Estimated by a model fitted to DFT

We ran ML-hybrid DFT (HSE06) on migration of the rhenium interstitial in 3C-silicon carbide [F-43m] (+3 charge state) and found that its migration barrier is 2.73 eV.

We ran surrogate DFT (r2SCAN) on Br migration by the interstitial mechanism in GeO2 [P42/mnm] (rutile, charge +3) and found that its migration barrier is 1.63 eV.

We ran ML-predicted hybrid DFT (HSE06) on Pd migration by the interstitial mechanism in La2O3 [P-3m1] (hexagonal, charge +3) and found that its migration barrier is 1.61 eV.

When Ga on O's site next to Zn on In's site in bixbyite In2O3 [Ia-3] is calculated with ML-predicted hybrid DFT (HSE06) (remark: shallow levels aren't counted), the (+2/0) transition level above the valence band is 2.46 eV.

We ran ML-predicted hybrid DFT (HSE06) on the Sn_Si–Fe_i center in diamond cubic silicon (remark: shallow levels aren't counted) and found that its (+1/0) donor level above the valence band is 0.79 eV.

When Be on Hf's site next to Ti on Hf's site in monoclinic HfO2 [P21/c] is calculated with ML-predicted hybrid DFT (HSE06) (remark: shallow levels aren't counted), the (+1/0) donor level above the valence band is 0.66 eV.

When the Ca_Ga–P_In center in CuAu-I ordered InGaAs2 [P-4m2] (an ordered alloy) is calculated with estimated hybrid DFT (HSE06), the pair binding energy (Fermi energy at mid-gap, energy cost of separating the pair) is 0.86 eV.

When the F_i–F_i center in cubic diamond (carbon) is calculated with ML-hybrid DFT (HSE06), the pair binding energy ((F_i–F_i)^{-1} formed from F_i^{-1} + F_i^{-1} + h⁺, energy cost of separating the pair) is 0.4 eV.

When migration of the chromium interstitial in α-quartz silicon dioxide [P3_221] (+1 charge state) is calculated with ML-DFT (r2SCAN), the migration barrier is 0.42 eV.

When the V_O–Ni_i center in wurtzite zinc(II) oxide [P6_3mc] is calculated with ML-predicted hybrid DFT (HSE06) (remark: shallow levels aren't counted), the (+2/+1) double donor level above the valence band is 1.24 eV.

We ran ML-estimated hybrid DFT (HSE06) on the Hf_Ga–Te_O center in beta-gallia (remark: shallow levels aren't counted) and found that its (+5/+3) transition level above the valence band is 0.62 eV.

When Cd migration by the vacancy mechanism in Al2O3 [R-3c] (corundum, on Al's site, paired with a vacancy of Al, charge -3) is calculated with ML-estimated hybrid DFT (HSE06), the migration barrier is 2.46 eV.

When the Be_Zr–H_i center in monoclinic zirconium oxide [P2_1/c] is calculated with ML-hybrid DFT (HSE06), the pair binding energy (Fermi energy at the conduction band edge, energy cost of separating the pair) is 0.06 eV.

We ran estimated hybrid DFT (HSE06) on the Cd_Ga–Y_Ga center in α-gallium(III) nitride and found that its pair binding energy (neutral pair from neutral constituents, energy cost of separating the pair) is 0.04 eV.

When the Sn_Mo–H_i center in molybdenite (molybdenum(IV) sulfide) [P6_3/mmc] is calculated with surrogate hybrid DFT (HSE06), the pair binding energy (Fermi energy at mid-gap, energy cost of separating the pair) is 1.39 eV.

When vacancy-assisted diffusion of substitutional nickel on zinc sites in zinc-blende ZnS [F-43m] (-2 charge state) is calculated with ML-estimated DFT (r2SCAN), the migration barrier is 1.33 eV.

We ran ML-predicted hybrid DFT (HSE06) on the Hf_Ti–Zn_Ti center in tetragonal strontium titanium oxide (remark: shallow levels aren't counted) and found that its (0/-2) transition level above the valence band is 0.79 eV.

When the Sn_Al–V_Al center in 2H-aluminum nitride is calculated with surrogate hybrid DFT (HSE06) (remark: shallow levels aren't counted), the (-1/-2) double acceptor level below the conduction band is 3.2 eV.

When the As_Ge–C_i center in diamond-cubic germanium is calculated with ML-estimated hybrid DFT (HSE06) (remark: shallow levels aren't counted), the (+1/0) donor level above the valence band is 0.38 eV.

We ran ML-hybrid DFT (HSE06) on the V_B–Ni_i center in zinc-blende boron arsenide (remark: shallow levels aren't counted) and found that its (-2/-3) triple acceptor level above the valence band is 1.79 eV.

When the Li_Zn–Li_Zn center in zinc-blende ZnSe is calculated with surrogate hybrid DFT (HSE06) (remark: shallow levels aren't counted), the (-1/-2) double acceptor level above the valence band is 0.33 eV.

We ran surrogate hybrid DFT (HSE06) on the F_As–Ga_As center in zinc-blende gallium(III) arsenide and found that its pair binding energy (neutral pair from neutral constituents, energy cost of separating the pair) is 1.76 eV.

We ran ML-estimated hybrid DFT (HSE06) on the C_O–K_i center in rutile stannic oxide [P4_2/mnm] and found that its pair binding energy ((C_O–K_i)^{0} formed from C_O^{-1} + K_i^{+1}, energy cost of separating the pair) is 0.5 eV.

We ran surrogate hybrid DFT (HSE06) on the Ti_Mg–Y_Mg center in magnesia (MgO) [Fm-3m] and found that its pair binding energy ((Ti_Mg–Y_Mg)^{+2} formed from Ti_Mg^{+1} + Y_Mg^{+1}, energy cost of separating the pair) is -0.36 eV.